Approximate values from a learned model for possibly hypothetical materials.

At the ML-r2SCAN+rVV10 level, a-C$_{90}$N$_5$Si$_5$ (2.709 g/cm3) (remark: a learned potential made the glass) shows a formation energy of 0.52 eV/atom.
At the ML-r2SCAN+rVV10 level, amorphous 83.9TeO$_2$-12.4HfO$_2$-3.6Nb$_2$O$_5$ (mol%) (remark: a learned potential made the glass) shows a formation energy of -1.53 eV/atom.
At the ML-r2SCAN+rVV10 level, a-Ge$_{53}$Te$_{29}$Se$_{18}$ (remark: a learned potential made the glass) shows a formation energy of 0.02 eV/atom.
At the ML-r2SCAN+rVV10 level, amorphous 37Al$_2$O$_3$-43.8SiO$_2$-19.2HfO$_2$ (mol%) (remark: a learned potential made the glass) shows a formation energy of -3.18 eV/atom.
At the ML-r2SCAN level, a-Mg$_{57}$Ti$_{27}$B$_{16}$ (remark: a learned potential made the glass) shows a formation energy of 0.04 eV/atom.
According to ML-r2SCAN+rVV10, a-Si$_{38}$N$_{33}$Mo$_{29}$ (3.017 g/cm3) (remark: a learned potential made the glass) has a formation energy of -0.48 eV/atom.
At the ML-r2SCAN+rVV10 level, amorphous In45Sn27Zn20Al8 oxide (remark: a learned potential made the glass) shows a formation energy of -1.85 eV/atom.
According to ML-r2SCAN+rVV10, a-Sb$_{29}$Se$_{25}$Te$_{46}$ (remark: a learned potential made the glass) has a formation energy of -0.04 eV/atom.
According to ML-r2SCAN+rVV10, amorphous 65BaO-35ZrO$_2$ (mol%) (remark: a learned potential made the glass) has a formation energy of -3.30 eV/atom.
At the ML-r2SCAN+rVV10 level, amorphous 66SnO$_2$-29.3WO$_3$-4.7In$_2$O$_3$ (mol%) (remark: a learned potential made the glass) shows a formation energy of -1.88 eV/atom.
According to ML-r2SCAN, a-Fe$_{78}$B$_{14}$Ti$_8$ (remark: a learned potential made the glass) has a formation energy of 0.03 eV/atom.
At the ML-r2SCAN+rVV10 level, amorphous N71Si19Y10 oxide (remark: a learned potential made the glass) shows a formation energy of -1.71 eV/atom.
According to ML-r2SCAN+rVV10, amorphous Si44C37Ga19 oxynitride with 40% N (remark: a learned potential made the glass) has a formation energy of -1.75 eV/atom.
According to ML-r2SCAN+rVV10, amorphous Si46La45Ca9 oxynitride with 20% N (remark: a learned potential made the glass) has a formation energy of -3.02 eV/atom.
At the ML-r2SCAN+rVV10 level, amorphous 61.2ZrO$_2$-29.5MgO-9.3Ta$_2$O$_5$ (mol%) (remark: a learned potential made the glass) shows a formation energy of -3.40 eV/atom.
According to ML-r2SCAN+rVV10, a-As$_{42}$Sb$_{18}$S$_{40}$ (remark: a learned potential made the glass) has a formation energy of -0.03 eV/atom.
At the ML-r2SCAN+rVV10 level, amorphous Ti68Al32 oxide (remark: a learned potential made the glass) shows a formation energy of -3.27 eV/atom.
At the ML-r2SCAN+rVV10 level, amorphous Bi76Zr16Ba8 oxide (remark: a learned potential made the glass) shows a formation energy of -1.84 eV/atom.
According to ML-r2SCAN, a-Co$_{78}$P$_{16}$Mo$_3$B$_3$ (remark: a learned potential made the glass) has a formation energy of -0.05 eV/atom.
At the ML-r2SCAN+rVV10 level, amorphous 52Ta$_2$O$_5$-48B$_2$O$_3$ (mol%) (remark: a learned potential made the glass) shows a formation energy of -2.79 eV/atom.
At the ML-r2SCAN+rVV10 level, amorphous Al74Sr13Ba13 oxynitride with 31% N (remark: a learned potential made the glass) shows a formation energy of -2.61 eV/atom.
According to ML-r2SCAN+rVV10, a-As$_{46}$Ge$_{33}$Te$_{11}$P$_{10}$ (remark: a learned potential made the glass) has a formation energy of 0.10 eV/atom.
According to ML-r2SCAN, a-Mo$_{66}$Zr$_{24}$Cr$_{10}$ (remark: a learned potential made the glass) has a formation energy of 0.27 eV/atom.
According to ML-r2SCAN+rVV10, a-Sn$_{11}$Te$_{70}$As$_8$S$_{11}$ (remark: a learned potential made the glass) has a formation energy of 0.03 eV/atom.
According to ML-r2SCAN+rVV10, amorphous La60N36Si4 oxide (remark: a learned potential made the glass) has a formation energy of -2.97 eV/atom.
According to ML-r2SCAN+rVV10, amorphous W42Te26Ti24Nb8 oxide (remark: a learned potential made the glass) has a formation energy of -2.25 eV/atom.
According to ML-r2SCAN+rVV10, amorphous 31.9Al$_2$O$_3$-37.7BaO-13B$_2$O$_3$-17.4SiO$_2$ (mol%) (remark: a learned potential made the glass) has a formation energy of -3.13 eV/atom.
At the ML-r2SCAN+rVV10 level, amorphous 26.6La$_2$O$_3$-50.6WO$_3$-22.8HfO$_2$ (mol%) (remark: a learned potential made the glass) shows a formation energy of -3.11 eV/atom.
According to ML-r2SCAN+rVV10, a-Ni$_{45}$H$_{13}$N$_{17}$Si$_{25}$ (2.474 g/cm3) (remark: a learned potential made the glass) has a formation energy of -0.17 eV/atom.
According to ML-r2SCAN+rVV10, a-Si$_{0.55}$P$_{0.37}$Ti$_{0.08}$O$_{1.671}$N$_{0.342}$ (remark: a learned potential made the glass) has a formation energy of -2.45 eV/atom.
According to ML-r2SCAN+rVV10, amorphous Hf58Si31La11 oxide (remark: a learned potential made the glass) has a formation energy of -3.49 eV/atom.
At the ML-r2SCAN+rVV10 level, amorphous Ta42Bi39Zr12Hf7 oxide (remark: a learned potential made the glass) shows a formation energy of -2.62 eV/atom.